Estimated by a model fitted to DFT

Formula & Case & Functional & Result \\
\hline
monoclinic ZrO2 & N on O's site next to a vacancy of Zr & surrogate HSE06 & binding energy for E_F pinned at the conduction band's bottom -0.85 eV \\
zinc-blende InP & substitutional Be on the In sublattice next to substitutional C on the P sublattice & estimated HSE06 & binding energy (positive if they attract) (between neutral defects) -0.19 eV \\